Approximate values from a learned model for materials that may not exist.

Within ML-r²SCAN+rVV10, a film of CuAu (101) on Li-terminated LiAlO2 (101) (remark: this method failed a lab check) is found to have a W_sep of 0.64 J/m².
Within ML-r²SCAN on a learned potential's paths, B migration by the vacancy mechanism in MoB2 (P63/mmc) (path: the easiest) is found to have a diffusion barrier of 1.07 eV.
Within ML-r²SCAN on a learned potential's paths, Ag migration by the interstitial mechanism in AgGaS2 (I-42d) (charge: 1, path: the easiest) is found to have a diffusion barrier of 0.03 eV.
CdNi on amorphous Al2O3 was studied in ML-DFT-r2SCAN (remark: a learned potential made the glass), where its work of separation W_sep without relaxation equals 0.61 J/m².
Within ML-r²SCAN with HSE06's shift, amorphous YBOxNy (Y:B = 58:42, O:N = 61:39) (remark: a learned potential made the glass; this method failed a lab check) is found to have a predicted E_g (Tauc) of 4.03 eV.
the interface of AlAs1−xSbx (x = 0.25) with InP, strained to GaAs (001) was studied in ML-HSE06 + spin-orbit coupling (remark: this method failed a lab check), where its barrier height for holes going from the first layer to the second layer equals 0.27 eV.
Within ML-r²SCAN+rVV10, the (0001) surface plane of Lu2MgHfTe6 (P-31m) is found to have an ionization energy of 5.39 eV.
Within ML-r²SCAN+U, LaAl7Cd4O16 (P3m1) (at 300 K) is found to have a monoisotopic lattice thermal conductivity of 4.9 W/mK.
HfBe2 (C2/c) was studied in ML-DFT-r2SCAN, where its mean linear CTE at 300 K equals 8.4 10⁻⁶/K.
PbAs3S6 (P63/mcm) was studied in ML-DFT-r2SCAN, where its G equals 11.7 GPa.
amorphous Ge47Sn13Te40 was studied in ML-r²SCAN+rVV10 (remark: a learned potential made the glass), where its formation energy E_f equals 0.04 eV atom⁻¹.
Sr4CuAu3Ge4 (P63/mmc) was studied in ML-DFT-r2SCAN, where its bulk modulus equals 59 GPa.
ZnFe4Pt3Au2 (P4/mmm) was studied in ML-DFT-r2SCAN, where its G equals 55 GPa.
The (102) surface plane of NiPt (Pmmn) was studied in ML-DFT-r2SCAN, where its r²SCAN ΔE_ads(O) equals 0.51 eV.
Within ML-DFT-r2SCAN, CaGaNbO5 (C2/c) is found to have a static dielectric constant κ of 42.5.
Within ML-r²SCAN with HSE06 band edges, interstitial H (H_i) in C9H21P (P-1) (Δμ at the growth limit of lowest defect ΔH_f) (remark: further charges may be stable) is found to have a defect formation energy at mid-gap of 1.45 eV.
Within ML-RPBE, the (111) surface plane of AlN (F-43m) is found to have a hydrogen adsorption energy calculated with the RPBE functional of -0.77 eV.
Within ML-r²SCAN+rVV10, a neutral Cu vacancy in Cu2HgSnSe4 (I-42m) (Cu-rich) is found to have an E_form of 0.39 eV.
amorphous Si0.57N0.43 (ρ = 2.362 g/cm³) was studied in ML-DFT-r2SCAN (remark: a learned potential made the glass), where its static dielectric constant ε_0 equals 10.4.
Within an ML model of the study of a defect (r²SCAN, against HSE06's band edges), the I interstitial (I_i) in Hg2Ge2AsP3 (C2) (remark: further charges may be stable) is found to have a defect formation energy for a midgap Fermi level, minimized over the allowed atomic chemical potentials of 3.77 eV.
Within ML-r²SCAN+rVV10, tetragonal Ga2AsP (100) [zincblende (110)] covered by rhombohedral Bi2Se3 (0001) (remark: this method failed a lab check) is found to have a W_sep of 0.29 J/m².
monolayer SnS2 on Ti2CCl2 was studied in ML-r²SCAN+rVV10, where its ideal work of separation (unrelaxed) equals 0.23 J/m².
Within ML-r²SCAN+U, La23GdCa7AuO48 (Cm) is found to have a bulk modulus of 110 GPa.
Within ML-DFT-r2SCAN, RhIr(CN)4 (I4/m) is found to have a bulk modulus of 41.2 GPa.